Surrogate-model predictions

When Fm-3m TbTe(100) on C2/c LiTa3O8(010) is calculated with ML-r2SCAN+rVV10 (remark: this method failed a lab check: work of separation), the W$_{sep}$ is 1.04 J/m^2.